beryllium–amorphous zirconia interface by ML-r2SCAN (remark: a learned potential made the glass; this method failed a lab check) -> effective workfunction Φ_eff 3.71 eV
BaYGaO4 (barium yttrium gallium oxide) (P2_12_12_1, no. 19) by ML-r2SCAN -> modulus of elasticity in shear 58 GPa
C20H18FeO (P21) by ML-r²SCAN+rVV10 -> hole effective mass 25.5 m0
Nb2O3F3 (C2/c, no. 15) by ML-r²SCAN+rVV10, from the Fermi surface -> average Drude plasma frequency 3.06 eV
Sr5Ge2N6 (C2/m, no. 12) by ML-r²SCAN+rVV10 -> estimated Eg 2.00 eV
Hf-Zn-Ga compound Hf2ZnGa3 (Cmmm, no. 65) by ML-r2SCAN -> Drude plasma frequency 5.16 eV
copper(001)–yttrium orthosilicate (001) (X2 oxyorthosilicate type) interface by ML-r²SCAN+rVV10 with HSE06 band edges -> n-type SBH 3.19 eV
AgW–amorphous alumina interface by ML-r2SCAN (remark: a learned potential made the glass) -> unrelaxed work of separation 0.75 J/m^2
a-SiO2-ZnO-Na2O-Y2O3 (18.5 mol% ZnO, 5.4 mol% Na2O and 3.3 mol% Y2O3, balance SiO2) by ML-r²SCAN+rVV10 (remark: a learned potential made the glass) -> E-modulus 63 GPa
Mg3ZnNi2 (Cmmm) by ML-r²SCAN, from the Fermi surface -> average Drude plasma frequency 6.05 eV
NaTlBr4 (sodium thallium bromide) (P2_12_12_1, no. 19) by ML-DD-r²SCANH with spin-orbit coupling -> estimated Eg 3.41 eV
ZnP3Br2 (I-42d, no. 122) by ML-G0W0 with spin-orbit coupling -> estimated Eg 3.60 eV
CsSeF6 (R-3m, no. 166) by ML-r2SCAN -> modulus of elasticity in shear 6.0 GPa
tetragonal silver indium selenide (101) grown on ε-GaSe(0001) by ML-r²SCAN+rVV10 with HSE06 band edges -> valence-band offset (AgInSe2 minus GaSe) -0.26 eV
ordered Cd0.8Zn0.2Se (R3m, no. 160) by ML-r2SCAN -> direction-averaged phonon thermal conductivity of the isotopically pure crystal at 300 K from the Boltzmann transport equation with r2SCAN 4.6 W/m-K
Ti4Hg2N (titanium mercury nitride) (Fd-3m, no. 227) by ML-r²SCAN+rVV10 -> estimated Eg 0.00 eV
Sm3Cu4Ge4 (Immm) by ML-PBEsol -> ρ(300 K) 22.9 μΩ-cm
Fm-3m SrS(100) on Fd-3m Ge(111) by ML-r²SCAN+rVV10 with HSE06 band edges -> valence-band offset (SrS minus Ge) -2.52 eV
monoclinic strontium metaniobate (010) grown on rhombohedral perovskite cesium germanium iodide (11-20) by ML-r²SCAN+rVV10 with HSE06 band edges -> valence-band offset (SrNb2O6 minus CsGeI3) -2.65 eV
SnMgTeSe (Cm, no. 8) by ML-r2SCAN -> estimated Eg 0.93 eV
β-Ga1.75In0.25O3–β-Ga0.5Al1.5O3 heterointerface, pseudomorphic on β-Al1.5Ga0.5O3(−201) by an ML model of a dielectric-dependent hybrid + spin-orbit coupling (remark: this method failed a lab check) -> valence-band offset (β-In0.25Ga1.75O3 minus β-Al1.5Ga0.5O3) 0.61 eV
PtSiGe2 (P3_1, no. 144) by ML-r²SCAN+rVV10 -> estimated Eg 0.00 eV
V in the Ru matrix (T = 700 K) by ML-r2SCAN -> grain boundary segregation free energy -0.18 eV
FrPN2 (C2/c, no. 15) by ML-r2SCAN -> enthalpy of formation -0.63 eV/atom